These calculated values have been blurred a little, so none is exact

- wurtzite AlN, Ga_Al substitution paired with Li substituting for Al: approximate HSE06 +1/0 level below the conduction band minimum 5.07 eV
- HfZrO4 (space group Pc), F substituting for O in the first coordination shell of one Al atom in place of a host Zr atom, an ordered alloy: approximate HSE06 charge transition level (+1/0) below the conduction band minimum 5.11 eV
- β-Si3N4, Hf on the Si sublattice with Hf substituting for Si as its nearest neighbour: approximate HSE06 (remark: some electrons of Hf_Si–Hf_Si(-3) may be the host's own) charge transition level (-2/-3) below the conduction band minimum 0.09 eV
- β-Ga2O3, Ca on Ga's site next to Hf on Ga's site: approximate HSE06 E_C − ε(+1/0) 4.27 eV
- 4H-SiC, O occupying one C site adjacent to Mg on the Si sublattice: approximate HSE06 0/-1 thermodynamic level below the CBM -0.18 eV
- zinc-blende CdTe, nearest-neighbour configuration of the Ga_Cd substitutional defect and a vacancy on the Cd sublattice: approximate HSE06 transition level below conduction band (+1/-1) 1.04 eV